Q: What does ML-r²SCAN give for Sc8CP3In4 (R-3m)?
A: The absorption cross section per unit volume of a small sphere in water from 400 to 700 nm is 16.4 μm²/μm³.

Q: What does ML-r²SCAN give for BaAl3CuMo12Pt3 (No. 143)?
A: The absorption cross section per unit volume of a small sphere in water from 400 to 700 nm is 9.7 μm²/μm³.

Q: What does ML-r²SCAN give for ScVSi (Pnma)?
A: The absorption cross section per unit volume of a small sphere in water from 400 to 700 nm is 14.1 μm²/μm³.

Task: estimate the ML-r²SCAN+rVV10 result for CuNiTeSe (P4mm).
Answer: absorption cross section per unit volume of a small sphere in water from 400 to 700 nm 33.9 μm²/μm³

Task: estimate the ML-r²SCAN result for NbCr3W4 (No. 227).
Answer: absorption cross section per unit volume of a small sphere in water from 400 to 700 nm 9.3 μm²/μm³

Task: estimate the ML-r²SCAN result for Fe3RuZn3Si2 (No. 189).
Answer: absorption cross section per unit volume of a small sphere in water from 400 to 700 nm 13.8 μm²/μm³

Task: estimate the ML-r²SCAN result for Y3Cu2Ga7 (No. 65).
Answer: absorption cross section per unit volume of a small sphere in water from 400 to 700 nm 15.7 μm²/μm³

Q: What does ML-r²SCAN give for Sr3Rh3Ga (No. 63)?
A: The absorption cross section per unit volume of a small sphere in water from 400 to 700 nm is 18.8 μm²/μm³.

Task: estimate the ML-r²SCAN+rVV10 result for Sc3CuO (No. 221).
Answer: absorption cross section per unit volume of a small sphere in water from 400 to 700 nm 19.2 μm²/μm³

Q: What does ML-r²SCAN give for Ca2NiFeRh (No. 44)?
A: The absorption cross section per unit volume of a small sphere in water from 400 to 700 nm is 17.0 μm²/μm³.

Task: estimate the ML-r²SCAN result for Al8Ga10Ni4Ir7Pd7 (No. 156).
Answer: absorption cross section per unit volume of a small sphere in water from 400 to 700 nm 19.6 μm²/μm³

Q: What does ML-r²SCAN give for V2CoGa (No. 71)?
A: The absorption cross section per unit volume of a small sphere in water from 400 to 700 nm is 9.9 μm²/μm³.

Task: estimate the ML-r²SCAN result for La8SiSe3Re3 (No. 166).
Answer: absorption cross section per unit volume of a small sphere in water from 400 to 700 nm 14.3 μm²/μm³

Task: estimate the ML-r²SCAN result for Nb5Fe2Al (No. 139).
Answer: absorption cross section per unit volume of a small sphere in water from 400 to 700 nm 11.3 μm²/μm³

Task: estimate the ML-r²SCAN result for CaPtIn6 (No. 65).
Answer: absorption cross section per unit volume of a small sphere in water from 400 to 700 nm 12.5 μm²/μm³

Task: estimate the ML-r²SCAN result for Mn2Ir (No. 227).
Answer: absorption cross section per unit volume of a small sphere in water from 400 to 700 nm 8.52 μm²/μm³

Q: What does ML-r²SCAN+rVV10 give for Ta5MoTe4 (No. 65)?
A: The absorption cross section per unit volume of a small sphere in water from 400 to 700 nm is 12.7 μm²/μm³.

Q: What does ML-r²SCAN give for B4Ga2N (I41/amd)?
A: The absorption cross section per unit volume of a small sphere in water from 400 to 700 nm is 12.6 μm²/μm³.

Task: estimate the ML-r²SCAN result for YRh2GaAl (No. 129).
Answer: absorption cross section per unit volume of a small sphere in water from 400 to 700 nm 17.8 μm²/μm³

Task: estimate the ML-r²SCAN result for Ti2Al2V8Ga (Pmm2).
Answer: absorption cross section per unit volume of a small sphere in water from 400 to 700 nm 11.5 μm²/μm³

Task: estimate the ML-r²SCAN result for Sr2IrZn (No. 11).
Answer: absorption cross section per unit volume of a small sphere in water from 400 to 700 nm 20.7 μm²/μm³

Task: estimate the ML-r²SCAN result for CaLaNi4 (F-43m).
Answer: absorption cross section per unit volume of a small sphere in water from 400 to 700 nm 15.0 μm²/μm³

Task: estimate the ML-r²SCAN result for Sc3V6Ni5Ag3P10 (No. 111).
Answer: absorption cross section per unit volume of a small sphere in water from 400 to 700 nm 14.1 μm²/μm³

Q: What does ML-r²SCAN give for LaMgAuGa2 (No. 186)?
A: The absorption cross section per unit volume of a small sphere in water from 400 to 700 nm is 15.9 μm²/μm³.